According to ML-r2SCAN meta-GGA, the (11-20) face of Mg13Se7S6 [P63] has a surface energy σ of 0.6 J m⁻².
According to ML-r2SCAN meta-GGA, the (001) face of Y3Co2In3 [Amm2] has a surface energy σ of 1.1 J m⁻².
According to ML-r2SCAN meta-GGA, Mg2Au4ZnAl [Pmma] has a shear modulus of elasticity of 30 GPa.
At the ML-r2SCAN meta-GGA level, KGe3O4N5 [P21/c] shows a conduction-band effective mass of 0.7 m0.